# Estimates from a network trained on simulations (not calculations)

amorphous P22Al25Te53 | an ML model of a learned potential | dens.: 4.58 g/cm³
a-Mg0.73Si0.27O0.924N0.231 | ML-r2SCAN+rVV10 (remark: a learned potential made the glass) | energy of formation: -2.56 eV per atom
amorphous 56.2In2O3–26.6ZnO–17.2HfO2 (mol%) | ML-r2SCAN+rVV10 (remark: a learned potential made the glass) | dens.: 7.07 g/cm³
BaNi2Fe2N4 [P2], (11-1) surface | ML-DFT (r2SCAN) | work function Φ: 3.39 eV